Rb6Sn5I6F10 (C2/m); ML-HSE06; predicted band-gap energy 2.63 eV